Estimated by a model fitted to DFT

[ML-estimated HSE06] anatase TiO2 (space group I41/amd), one Ca atom in place of a host Ti atom adjacent to Ga at a site normally held by Ti (remark: shallow levels aren't counted): transition level above valence band (+1/0) = 0.79 eV
[surrogate HSE06] Hf0.5Zr0.5O2 in hafnia's polar orthorhombic form, with Hf and Zr in alternate (001) planes, Be atom occupying a Hf site next to a Sr atom occupying a Hf site (remark: shallow levels aren't counted): position of the -1/-2 level above the VBM = 1.42 eV
[ML-HSE06] rutile SnO2, interstitial H atom directly beside Si occupying one Sn site (remark: shallow levels aren't counted): thermodynamic +2/+1 level above the valence band = 0.01 eV
[ML-estimated HSE06] fluorite CaF2, nearest-neighbor pair of the Ca vacancy and a Sn atom occupying a Ca site (remark: shallow levels aren't counted): transition level above valence band (+2/+1) = 0.99 eV